Predictions of a model fitted to DFT for possibly hypothetical materials (not simulated directly):

ML-r²SCAN predicts that amorphous Ge24Sb8Te34S34 (remark: a learned potential made the glass) has a static dielectric constant of 16.5.
ML-r²SCAN+rVV10 with HSE06 band edges predicts that AlP(110) (F-43m) contacted by Zr9S2(001) (I41/amd) (remark: this method failed a lab check) has an electron barrier of 0.63 eV.
ML-r²SCAN+U gives BaMg3O4 (Pmmn) an estimated band gap of 3.63 eV.
ML-r²SCAN+rVV10 with HSE06 band edges predicts that AlWO4(20-1) (C2/m) contacted by TiGe2(111) (Fddd) (remark: this method failed a lab check) has an electron barrier of 0.33 eV.
ML-r²SCAN gives Ca6LuSr2 (No. 12) an estimated band gap of 0.00 eV.
ML-r²SCAN+rVV10 predicts that Bi8SSn3Te4 (No. 166) has an estimated band gap of 0.00 eV.
ML-HSE06 with spin–orbit coupling predicts that InAs/In0.1875Al0.75Ga0.0625As0.8125Sb0.1875 on InAs0.9375P0.0625(001) (remark: this method failed a lab check) has a hole barrier from the first layer into the second of 0.00 eV.
ML-r²SCAN predicts that ZnTe(001) covered by Re2P has an interface energy of 1.58 J/m².
ML-HSE gives AlCd4PTe4 (No. 4) an estimated band gap of 1.85 eV.
ML-r²SCAN+rVV10 predicts that Pm-3m ScAl3(111) on C2/m Zn2V2O7(021) (remark: this method failed a lab check) has a work of separation of 1.90 J/m².
ML-r²SCAN+rVV10 predicts that non-crystalline Zn–Mg–In–Ga–O (27.6 at.% Zn, 6.6 at.% Mg, 6.6 at.% In, 6.1 at.% Ga and 53.2 at.% O) (remark: a learned potential made the glass) has a density of 5.41 g/cm³.
ML-r²SCAN+rVV10 with HSE06 band edges predicts that 1L-WSi2N4/Sn(101) (remark: this method failed a lab check) has an electron barrier of 1.09 eV.
ML-r²SCAN gives amorphous SiO2/HfO2 with an oxide layer of 75% W and 25% Y (remark: a learned potential made the glass; this method failed a lab check; the HfO2 is largely crystalline) a threshold shift of -0.220 V.
ML-r²SCAN+U predicts that the (11-20) surface of AgCoS2 (P63/mmc) (from the bulk band edges) has an ionization energy of 5.67 eV.
ML-r²SCAN predicts that non-crystalline Al–Si–Hf–O–N (21 at.% Al, 13.6 at.% Si, 4.3 at.% Hf, 48.9 at.% O and 12.2 at.% N) (remark: a learned potential made the glass) has a static dielectric constant of 8.7.
ML-r²SCAN+rVV10 with HSE06 band edges gives N on S's site in BaS3 (P-421m) (remark: further charges may be stable) a transition level above valence band (+1/0) of 0.54 eV.
ML-r²SCAN predicts that H3NiV (No. 63) has a bulk modulus of 146 GPa.
ML-r²SCAN predicts that Ca3In2Se7 (No. 11) has a shear modulus of 19.3 GPa.
ML-HSE predicts that non-crystalline Si–Al–O–N (22.9 at.% Si, 13.5 at.% Al, 58.5 at.% O and 5.1 at.% N) (remark: a learned potential made the glass) has an estimated gap with tail states of 5.09 eV.
ML-r²SCAN gives MgN4Ti3 (No. 221) an estimated band gap of 0.00 eV.
ML-r²SCAN predicts that Hf2N2Po (P-4m2) has an electronic permittivity of 10.0.
ML-r²SCAN gives BFe2Ni2Tm (No. 123) a shear modulus of 76 GPa.
ML-r²SCAN+rVV10 predicts that non-crystalline Si–Sr–Al–O–N (26.6 at.% Si, 5.6 at.% Sr, 5.2 at.% Al, 54.4 at.% O and 8.1 at.% N) (remark: a learned potential made the glass) has a Young's modulus of 83 GPa.
ML-r²SCAN and r²SCAN+rVV10 predicts that Ag2SnTe4Zn (No. 82) has a static dielectric constant of 13.2.